| Compound | Symmetry | Case | Method | Remark | Result |
|---|---|---|---|---|---|
| GaSe monolayer in contact with VN(100) | - | - | ML-r²SCAN+rVV10 with HSE06 band edges | this method failed a lab check | Schottky barrier height for electrons 0.54 eV |
| MoTe2 monolayer in contact with NiSi2(110) | - | - | ML-r²SCAN+rVV10 | - | unrelaxed work of separation W_sep 0.40 J m⁻² |
| amorphous Te58Si35Fe7 oxide | - | - | ML-r²SCAN with HSE06's shift | a learned potential made the glass; this method failed a lab check | estimated Tauc gap 3.67 eV |
| ordered Ga2Se0.5S2.5 (021) | No. 59 | - | ML-r2SCAN | - | specific surface energy 0.35 J m⁻² |
| zircon-type neodymium vanadate | - | neutral v_V, vanadium-rich environment | ML-r2SCAN | - | formation enthalpy 13.75 eV |
| LaZnO (10-11) | No. 166 | - | ML-r2SCAN | - | vacuum work function 2.91 eV |
| ScIr2 on 6H-SiC(0001) | - | - | ML-r²SCAN with HSE06 band edges | this method failed a lab check | Schottky barrier height for electrons 1.15 eV |
| LaFeF6 | R-3 | - | ML-r²SCAN+U | - | bulk modulus B 21.3 GPa |